monoclinic ordered CdSiAs0.5P1.5 (C2, #5); ML-r2SCAN; maximum effective transverse piezoelectric coefficient e31,f: 0.18 C/m2